Estimated by a model fitted to DFT

According to ML-predicted r2SCAN, Sn(Ca) diffusing via V(Ca), q = -2 in CaF2 (Fm-3m) (fluorite-type) has a hopping barrier for long-range diffusion of 2.05 eV. At the ML-estimated HSE06 level, a nearest-neighbor pair of a vacant S site and Nb in place of one Mo atom in 2H-MoS2 (P63/mmc) (remark: shallow levels aren't counted) shows a thermodynamic charge transition level (-1/-2) from the valence band of 1.34 eV. According to ML-estimated HSE06, the Zn-on-Al substitution as a nearest neighbour of the Ba-on-Al substitution in sapphire (Al2O3) has a binding energy (attraction positive) for Ba_Al(0) + Zn_Al(-1) → Ba_Al–Zn_Al(-1) of 0.5 eV. At the ML-estimated HSE06 level, the Sc_Ga-Ni_i pair in β-Ga2O3 (C2/m) shows a binding energy of the +2 complex of 0.05 eV. At the surrogate HSE06 level, the Cl-on-O substitution as a nearest neighbour of Ca substituting for Cu in Cu2O (Pn-3m) shows a binding energy with pair and constituents neutral of 1.69 eV. At the ML-HSE06 level, a Cu_Hf substitution beside substitutional boron on the hafnium sublattice in polar orthorhombic HfO2 shows a binding energy of the pair in charge state -1 of 1.29 eV. At the surrogate HSE06 level, the Ga_Zn-Zn_i complex in wurtzite ZnO (P63mc) shows a pair binding energy for a Fermi level at the conduction band's bottom of -0.55 eV. At the ML-HSE06 level, substitutional sodium on the gallium sublattice next to silicon in place of one gallium atom in zinc-blende GaAs (F-43m) (remark: shallow levels aren't counted) shows a ε(0/-1) referenced to the valence band edge of 0.11 eV. According to ML-HSE06, N on Si's site next to Pd on Si's site in diamond cubic Si (Fd-3m) (remark: shallow levels aren't counted) has a transition level above valence band (+1/0) of 0.42 eV. According to ML-predicted HSE06, the first-neighbour pair formed by a single Cd atom replacing Zr and the Cu-on-Zr substitution in zircon, ZrSiO4 (remark: shallow levels aren't counted) has a depth of the -3/-4 level below the CBM of 3.78 eV. According to ML-estimated HSE06, interstitial Cu next to interstitial K in c-BN (remark: shallow levels aren't counted) has a +2/+1 thermodynamic level below the CBM of 1.96 eV. According to ML-HSE06, the O_Si-Se_Ge pair in SiGe, ordered as zinc blende (the real alloy is random) (remark: shallow levels aren't counted) has a transition level above valence band (+1/0) of 0.46 eV. According to ML-estimated HSE06, S on Se's site next to interstitial W in 2H-WSe2 (P63/mmc) has a neutral-state association energy of 0.18 eV. According to surrogate HSE06, Se on Te's site next to interstitial Na in zinc-blende ZnTe has a binding energy associated with Se_Te(0) + Na_i(+1) → Se_Te–Na_i(+1) of 0.07 eV. At the surrogate HSE06 level, the nearest-neighbour configuration of the Ga_O substitutional defect and Sc on the Sn sublattice in litharge-type SnO shows an association energy for Ga_O(+3) + Sc_Sn(-1) → Ga_O–Sc_Sn(+2) of 1.33 eV. According to ML-HSE06, Si in place of one Ge atom next to Sr in place of one Ge atom in alpha-quartz GeO2 (P3121) (remark: shallow levels aren't counted) has a (-1/-2) level measured from the valence band maximum of 2.82 eV. According to ML-predicted HSE06, the B_C-Fe_i pair in diamond has a binding energy (positive if they attract) (B_C(-1) + Fe_i(+2) → B_C–Fe_i(+1)) of 2.97 eV. At the ML-estimated HSE06 level, a single Be atom replacing Si directly beside the O monovacancy in α-quartz SiO2 (remark: shallow levels aren't counted) shows a thermodynamic charge transition level (+1/0) from the valence band of 1.7 eV. According to surrogate HSE06, interstitial Cu immediately neighbouring a vacant In site in zinc-blende InP (F-43m) (remark: shallow levels aren't counted) has a position of the 0/-1 level above the VBM of 0.32 eV. At the surrogate HSE06 level, the Ba-on-Zr substitution adjacent to N occupying one O site in baddeleyite (ZrO2) (remark: shallow levels aren't counted) shows a ε(-1/-3) − E_V of 2.87 eV. At the ML-estimated r2SCAN level, As migration by the interstitial mechanism in SiC (P63mc) (4H, charge -1) shows a diffusion barrier of 1.68 eV. At the estimated HSE06 hybrid DFT level, interstitial vanadium complexed with Hf-site Sc in hafnon (hafnium orthosilicate) (remark: shallow levels aren't counted) shows an E(-/0) - E_VBM of 5.45 eV. At the ML-HSE06 level, a vacant La site next to a K atom at an interstitial site in hexagonal La2O3 shows a binding energy with the Fermi level at the conduction band's bottom of 1.43 eV. At the ML-predicted r2SCAN level, vacancy-mediated K diffusion in Ge (Fd-3m) (diamond-cubic, on Ge's site, paired with a vacancy of Ge, charge +1) shows a hopping barrier for long-range diffusion of 1.79 eV.